Within ML-HSE06+SOC, the GaN/MgZnO (Mg fraction 0.1875) heterojunction, pseudomorphic on In₀.₃₁₂₅Al₀.₅₆₂₅Ga₀.₁₂₅N(0001) (remark: this method failed a lab check) is found to have a hole barrier from the first layer into the second of 0.2 eV.
the GaAs/InGaAs (In fraction 0.8125) heterojunction, pseudomorphic on GaAs₀.₃₁₂₅Sb₀.₆₈₇₅(001) was studied in ML-HSE06+SOC (remark: this method failed a lab check), where its hole barrier from the first layer into the second equals 0.2 eV.